Calculated results with some random noise added

Q: What does approximate HSE06 give for S on the O sublattice and a vacancy left by a missing Hf atom on neighbouring sites in monoclinic HfO2 (remark: the host may rearrange around S_O–v_Hf(+4); S_O–v_Hf can rearrange into a lower defect; the host may rearrange around v_Hf(0))?
A: The charge-conserving binding energy for S_O(+4) + v_Hf(0) → S_O–v_Hf(+4) is 8.67 eV.

Task: estimate the approximate HSE06 result for C on Si's site next to interstitial N in c-Si.
Answer: binding energy associated with C_Si(0) + N_i(-1) → C_Si–N_i(-1) 0.61 eV